{"compound": "orthorhombic Ca2CuGe2Si", "space_group": "Fmmm", "method": "ML-r²SCAN", "predicted VBM–CBM gap [eV]": 0.00}
{"compound": "non-crystalline Ca–Al–Si–La–O–N (19.3 at.% Ca, 14.8 at.% Al, 9 at.% Si, 1.8 at.% La, 40.8 at.% O and 14.3 at.% N)", "method": "ML-r²SCAN+rVV10", "remark": "a learned potential made the glass", "ρ [g/cm³]": 3.13}
{"compound": "C2H7O2N3", "space_group": "P-1", "method": "ML-r²SCAN", "ε(0)": 4.22}
{"compound": "cubic elemental iron", "space_group": "Fm-3m", "system": "niobium dissolved at low concentration", "method": "ML-r²SCAN", "impurity solution energy relative to its pure element [eV]": 0.20}
{"compound": "monoclinic MgBO2F", "space_group": "P21/c", "method": "ML-HSE", "ε∞": 2.34}
{"compound": "orthorhombic ScWB3 (131)", "space_group": "Cmcm", "method": "ML-BEEF-vdW, on RPBE's structures", "adsorption energy ΔE_O calculated with the BEEF-vdW functional [eV]": -2.31}
{"compound": "Li4Ga3Si12Sn4Pd", "space_group": "C2221", "system": "Pd and Sn on each other's sites, charge: 0", "method": "ML-r²SCAN", "formation energy of a close antisite pair [eV]": 1.35}
{"compound": "MgAgSb", "space_group": "P-43m", "method": "ML-r²SCAN", "B0 [GPa]": 63}
{"compound": "trigonal arsenic(III) telluride", "space_group": "P-3m1", "system": "As-site N, under the most favorable growth conditions for the defect", "method": "ML-r²SCAN with HSE06 band edges", "remark": "further charges may be stable", "formation energy with the Fermi level at midgap [eV]": 2.41}
{"compound": "non-crystalline Si–Mg–O–N (33.8 at.% Si, 5.1 at.% Mg, 37.9 at.% O and 23.2 at.% N)", "method": "ML-HSE", "remark": "a learned potential made the glass", "predicted energy gap including band tails [eV]": 4.47}
{"compound": "hexagonal Sr3PrNO11", "space_group": "P-62c", "method": "ML-r²SCAN, quasi-harmonic to first order", "r2SCAN-calculated average linear thermal expansivity at T = 300 K [ppm/K]": 19.6}
{"compound": "rhombohedral zinc metagermanate (0001)/monoclinic vanadium pentoxide (001) stack", "method": "ML-r²SCAN+rVV10 with HSE06 band edges", "VBO (ZnGeO3 relative to V2O5) [eV]": 1.74}
{"compound": "C2H10Li2N2O8S2", "space_group": "C2/c", "method": "ML-r²SCAN and r²SCAN+rVV10", "ε∞": 2.39}
{"compound": "cubic strontium fluoride (110)/tetragonal AgIn5Se8(001) stack", "method": "ML-r²SCAN+rVV10", "remark": "this method failed a lab check", "interface separation energy [J/m2]": 0.32}
{"compound": "Y6CrO12", "space_group": "R-3", "method": "ML-r²SCAN", "formation energy [eV atom⁻¹]": -3.39}
{"compound": "monoclinic Ti3RuO8", "space_group": "Pc", "system": "interstitial S atom", "method": "an ML model of the study of a defect (r²SCAN, against HSE06's band edges)", "remark": "further charges may be stable", "mid-gap defect formation energy in the most favourable chemical-potential limit [eV]": 2.60}